# Estimates from a network trained on simulations for possibly hypothetical materials

| formula | symmetry | theory | predicted band-gap energy [eV] |
|---|---|---|---|
| rhombohedral Sc7GaIrI12Br3 | R-3, no. 148 | ML-r²SCAN+rVV10 | 1.0 |
| hexagonal Nb4SiC2P | P-6m2, no. 187 | ML-r2SCAN | 0.0 |
| Lu2Be3Cd6TeO11 | Imm2 | ML-r2SCAN | 0.6 |
| monoclinic In5As3S3 | Cm, no. 8 | ML-r²SCAN+rVV10 | 0.8 |